Predictions of a model fitted to DFT (not simulated directly).

Ni3Mn on amorphous HfSiO4 by ML-DFT-r2SCAN (remark: a learned potential made the glass; this method failed a lab check) => effective work function of the metal on the dielectric 4.49 eV
largely disordered AlCa/amorphous HfO₂ stack by ML-DFT-r2SCAN (remark: a learned potential made the glass; this method failed a lab check) => effective work function of the metal on the dielectric 3.28 eV
crystalline Mo₃WC₄/amorphous Al₂O₃ stack by ML-DFT-r2SCAN (remark: a learned potential made the glass; this method failed a lab check) => effective work function of the metal on the dielectric 4.23 eV
Ru₃Ga/amorphous ZrO₂ stack by ML-DFT-r2SCAN (remark: a learned potential made the glass; this method failed a lab check) => effective work function of the metal on the dielectric 4.37 eV
crystalline Ti₃TaN₄/amorphous HfO₂ stack, interfacial oxygen 4.5 nm⁻² by ML-DFT-r2SCAN (remark: a learned potential made the glass; this method failed a lab check) => effective work function of the metal on the dielectric 4.93 eV
CoMn/amorphous Al₂O₃ stack, interfacial oxygen 2 nm⁻² by ML-DFT-r2SCAN (remark: a learned potential made the glass; this method failed a lab check) => effective work function of the metal on the dielectric 4.61 eV
crystalline Os₃RuN₄/amorphous SiO₂ stack by ML-DFT-r2SCAN (remark: a learned potential made the glass; this method failed a lab check) => effective work function of the metal on the dielectric 4.78 eV
largely disordered NiPb/amorphous ZrO₂ stack by ML-DFT-r2SCAN (remark: a learned potential made the glass; this method failed a lab check) => effective work function of the metal on the dielectric 4.12 eV
Bi₃Cu/amorphous Al₂O₃ stack by ML-DFT-r2SCAN (remark: a learned potential made the glass; this method failed a lab check) => effective work function of the metal on the dielectric 4.36 eV
Pb₃Pt/amorphous HfSiO₄ stack by ML-DFT-r2SCAN (remark: a learned potential made the glass; this method failed a lab check) => effective work function of the metal on the dielectric 4.24 eV
CaSi/amorphous HfO₂ stack, interfacial oxygen 4.5 nm⁻² by ML-DFT-r2SCAN (remark: a learned potential made the glass; this method failed a lab check) => effective work function of the metal on the dielectric 3.44 eV
BaCd/amorphous HfO₂ stack, interfacial oxygen 2 nm⁻² by ML-DFT-r2SCAN (remark: a learned potential made the glass; this method failed a lab check) => effective work function of the metal on the dielectric 3.41 eV
Co₃Ni/amorphous ZrO₂ stack by ML-DFT-r2SCAN (remark: a learned potential made the glass; this method failed a lab check) => effective work function of the metal on the dielectric 4.37 eV
Hf₃Sc/amorphous ZrO₂ stack by ML-DFT-r2SCAN (remark: a learned potential made the glass; this method failed a lab check) => effective work function of the metal on the dielectric 3.65 eV
largely disordered Y/amorphous Al₂O₃ stack, interfacial oxygen 2 nm⁻² by ML-DFT-r2SCAN (remark: a learned potential made the glass; this method failed a lab check) => effective work function of the metal on the dielectric 3.25 eV
crystalline MoWN₂/amorphous SiO₂ stack by ML-DFT-r2SCAN (remark: a learned potential made the glass; this method failed a lab check) => effective work function of the metal on the dielectric 4.44 eV
TiW on amorphous ZrO2 with 4.5 O/nm² between them by ML-DFT-r2SCAN (remark: a learned potential made the glass; this method failed a lab check) => effective work function of the metal on the dielectric 3.81 eV
crystalline CdTi/amorphous HfO₂ stack by ML-DFT-r2SCAN (remark: a learned potential made the glass; this method failed a lab check) => effective work function of the metal on the dielectric 3.66 eV
crystalline V₃AlN₄/amorphous Al₂O₃ stack, interfacial oxygen 7 nm⁻² by ML-DFT-r2SCAN (remark: a learned potential made the glass; this method failed a lab check) => effective work function of the metal on the dielectric 5.75 eV
Pb₃Y/amorphous SiO₂ stack by ML-DFT-r2SCAN (remark: a learned potential made the glass; this method failed a lab check) => effective work function of the metal on the dielectric 3.94 eV
CrCu/amorphous ZrO₂ stack by ML-DFT-r2SCAN (remark: a learned potential made the glass; this method failed a lab check) => effective work function of the metal on the dielectric 4.04 eV
Hf₃V/amorphous ZrO₂ stack, interfacial oxygen 2 nm⁻² by ML-DFT-r2SCAN (remark: a learned potential made the glass; this method failed a lab check) => effective work function of the metal on the dielectric 3.62 eV
crystalline ZrCrN₂/amorphous HfO₂ stack, interfacial oxygen 4.5 nm⁻² by ML-DFT-r2SCAN (remark: a learned potential made the glass; this method failed a lab check) => effective work function of the metal on the dielectric 4.60 eV
LaZn/amorphous HfO₂ stack, interfacial oxygen 2 nm⁻² by ML-DFT-r2SCAN (remark: a learned potential made the glass; this method failed a lab check) => effective work function of the metal on the dielectric 3.38 eV
PtN on amorphous Al2O3 by ML-DFT-r2SCAN (remark: a learned potential made the glass; this method failed a lab check) => effective work function of the metal on the dielectric 4.70 eV
largely disordered NiHf/amorphous Al₂O₃ stack by ML-DFT-r2SCAN (remark: a learned potential made the glass; this method failed a lab check) => effective work function of the metal on the dielectric 3.64 eV
crystalline Zr on amorphous ZrO2 by ML-DFT-r2SCAN (remark: a learned potential made the glass; this method failed a lab check) => effective work function of the metal on the dielectric 3.57 eV
Sb/amorphous Al₂O₃ stack by ML-DFT-r2SCAN (remark: a learned potential made the glass; this method failed a lab check) => effective work function of the metal on the dielectric 4.48 eV
Ni3Al on amorphous SiO2 by ML-DFT-r2SCAN (remark: a learned potential made the glass; this method failed a lab check) => effective work function of the metal on the dielectric 4.32 eV
Ru₃Ti/amorphous ZrO₂ stack by ML-DFT-r2SCAN (remark: a learned potential made the glass; this method failed a lab check) => effective work function of the metal on the dielectric 4.27 eV
BaBe/amorphous SiO₂ stack by ML-DFT-r2SCAN (remark: a learned potential made the glass; this method failed a lab check) => effective work function of the metal on the dielectric 2.81 eV
largely disordered NiSc on amorphous HfO2 by ML-DFT-r2SCAN (remark: a learned potential made the glass; this method failed a lab check) => effective work function of the metal on the dielectric 3.50 eV